Estimates, from a fitted model

For each compound: ML-estimated band gap [eV]; ML-estimated ΔH_f [eV atom⁻¹]; ML-estimated coefficient of thermal conductivity [W/(m K)]; ML-estimated modulus of elasticity [GPa]; ML-estimated Debye temperature [K]
Sr3Ho3Ta4N3O13 = 2.58 -3.04 2.13 210 410
BP4HO12 = 8.11 -2.32 2.90 64 470
Ir0.67S0.5O1.5 = 2.37 -0.91 9.9 160 350
Ce0.95Gd0.05O2 = 3.20 -3.81 9.4 220 450
P63mc Al0.9In0.1N = 4.95 -1.47 19.2 280 820
NaCd4Ga5Se12 = 2.26 -0.77 1.48 44 200
BiOCl0.21Br0.79 = 2.78 -1.23 0.90 60 170
Y0.98Nd0.02PO4 = 8.51 -3.42 8.8 160 560
SrReH9 = 3.73 -0.22 2.23 44 320
Zr4Bi4WSe16 = 0.69 -0.85 0.85 49 190
Cs2TiCl0.5I5.5 = 0.95 -1.37 0.384 15 110
Ga6P = 0.94 -0.13 16.7 90 290
C222 EuLa2Ti3O10 = 2.32 -3.59 1.65 200 470
SrBe2ZnSe4 = 3.07 -1.21 1.78 80 290
Sc2TeSe3O12 = 4.31 -1.82 1.65 56 300
Be0.5Cd0.5ZnS2 = 3.52 -0.99 3.08 90 340
Gd2Ti4Ge2O15 = 3.67 -3.08 2.22 170 500
Mg2.97Sc0.03N2 = 2.94 -0.97 9.4 200 730
Al0.63CuIn0.37Se2 = 1.81 -0.68 2.20 68 250
Cs2Lu6SnP2S15 = 2.44 -1.62 0.80 55 220
NaGaI4O12 = 4.21 -0.74 1.09 48 250
RbTeI3 = 1.40 -0.76 0.377 15 110
RbTb2AuSe4 = 1.59 -1.63 1.04 60 190
Cd12Fe8Si17O58 = 2.91 -2.40 4.20 160 520